Estimates, from a fitted model

For each compound: ML-estimated refractive index; ML-estimated melting temperature [K]; ML-estimated mean atomic volume [Å³]; ML-estimated ε_∞
copper gallium indium selenide (CuGa0.9In0.1Se2) is 2.95 1280 22.1 7.8
MgSe2O6F2 is 1.57 558 14.25 2.54
iridium cobalt oxide (Ir0.26Co0.74O2) is 3.46 1379 9.79 11.6
lithium potassium telluride (Li1.96K0.04Te) is 2.22 1360 23.3 4.59
ZrBr1.722Cl1.148 is 1.18 790 29.2 7.4
CsHgBr3(H2S)2 is 1.83 453 23.6 3.34
Sr2H8Se3I2O12 is 1.75 691 14.10 3.16
Zn0.986Sb0.259Te0.7248S0.0302 is 3.02 1339 27.6 8.5